Neural-network predictions for materials that may not exist.

In₀.₁₂₅Ga₀.₈₇₅As₀.₂₅Sb₀.₇₅/CdSe heterojunction grown on GaSb(001) | ML-HSE06 with spin–orbit coupling (remark: this method failed a lab check) | conduction-band edge of CdSe above that of In₀.₁₂₅Ga₀.₈₇₅As₀.₂₅Sb₀.₇₅ -0.3 eV
YMg4Zn2 (Cmmm), (150) surface | ML-r2SCAN meta-GGA | workfunction 3.7 eV
non-crystalline Bi₀.₇₆Nb₀.₁₂Ge₀.₀₈Al₀.₀₄O₁.₆₆ | ML-r2SCAN with HSE06's shift (remark: a learned potential made the glass; this method failed a lab check) | predicted E_g (Tauc) 3.4 eV
ZnNiMnO(PaO₄)₂ (Pnma) | ML-r2SCAN+U | CBM effective mass 5 mₑ